Estimated by a model fitted to DFT

{"compound": "cubic LaSn3 (100)/trigonal SiO2 (01-11) stack", "method": "estimated r²SCAN+rVV10", "remark": "this method failed a lab check: work of separation", "work of separation [J/m²]": 1.56}
{"compound": "α-W (100)/trigonal CaCd2Sb2 (0001) stack", "method": "estimated r²SCAN+rVV10", "remark": "this method failed a lab check: work of separation", "work of separation [J/m²]": 2.59}
{"compound": "Pm-3m LaPd3(111) on P-6m2 GaSe(0001)", "method": "estimated r²SCAN+rVV10", "remark": "this method failed a lab check: work of separation", "work of separation [J/m²]": 0.72}
{"compound": "rhombohedral Sr2NI (11-20)/orthorhombic Rb2PtS2 (011) stack", "method": "estimated r²SCAN+rVV10", "work of separation [J/m²]": 0.32}
{"compound": "413 MAX phase AlTi4N3 (0001)/CsCl-type ErMg (111) stack", "method": "estimated r²SCAN+rVV10", "work of separation [J/m²]": 3.19}
{"compound": "Fm-3m Ag(100) on Pnma PbCl2(100)", "method": "estimated r²SCAN+rVV10", "remark": "this method failed a lab check: work of separation", "work of separation [J/m²]": 0.39}
{"compound": "tetragonal FeNi (001)/B2 TbZn (110) stack", "method": "estimated r²SCAN+rVV10", "work of separation [J/m²]": 3.18}
{"compound": "cubic RuSi (100)/orthorhombic CaBr2 (010) stack", "method": "estimated r²SCAN+rVV10", "work of separation [J/m²]": 0.6}
{"compound": "CuZn (110)/VB (111) (CrB type)", "method": "estimated r²SCAN+rVV10", "remark": "this method has passed no lab check, and failed one on pairs that react", "work of separation [J/m²]": 3.41}
{"compound": "tetragonal TiAl (101)/tetragonal Cu2ZnSnSe4 (100) stack", "method": "estimated r²SCAN+rVV10", "remark": "this method failed a lab check: work of separation", "work of separation [J/m²]": 2.12}
{"compound": "body-centered cubic Li (110)/B2 PrCd (100) stack", "method": "estimated r²SCAN+rVV10", "work of separation [J/m²]": 1.37}
{"compound": "body-centered cubic Nb (100)/rhombohedral ScAlCO (01-12) stack", "method": "estimated r²SCAN+rVV10", "remark": "this method failed a lab check: work of separation", "work of separation [J/m²]": 2.72}